Rough figures, taken from calculations and perturbed at random

Task: estimate the approximate HSE06 result for a nearest-neighbor pair of Y at a Hf site and S at an O site in monoclinic HfO2 (remark: a level of S_O–Y_Hf may be missing).
Answer: +3/+1 level, VBM-referenced 1.26 eV

Q: What does approximate HSE06 give for the Sc-on-Hf substitution immediately neighbouring one La atom in place of a host Zr atom in HfZrO4 (Pc) (an ordered alloy)?
A: The transition level above valence band (0/-2) is 1.58 eV.

Task: estimate the approximate HSE06 result for Sc on Zr's site next to Ta on Zr's site in m-ZrO2.
Answer: location of ε(+1/0) above the valence band edge 0.86 eV

Task: estimate the approximate HSE06 result for Li on the Al site in α-Al2O3 (remark: the host may rearrange around Li_Al(+1)).
Answer: +1/0 level, VBM-referenced 0.19 eV